Ta (space group P6<sub>3</sub>/mmc), dilute Pd dopant; ML-DFT-r2SCAN; heat of solution from its element -0.6 eV